{"formula": "silica (SiO2)", "sg": "P4_2/mnm, No. 136", "case": "Na_i center", "xc": "ML-r²SCAN, against HSE06's band edges", "depth of the deepest CTL from the closest band edge [eV]": 1.43}
{"formula": "InN", "sg": "F-43m", "case": "V on In's site", "xc": "ML-r²SCAN, against HSE06's band edges", "depth of the deepest CTL from the closest band edge [eV]": 0.165}
{"formula": "scandium phosphate (ScPO4)", "sg": "I4_1/amd, No. 141", "case": "Zn_i center", "xc": "ML-r²SCAN, against HSE06's band edges", "depth of the deepest CTL from the closest band edge [eV]": 1.72}
{"formula": "alumina (Al2O3)", "sg": "Pbcn, No. 60", "case": "Y_Al center", "xc": "ML-r²SCAN, against HSE06's band edges", "depth of the deepest CTL from the closest band edge [eV]": 0.94}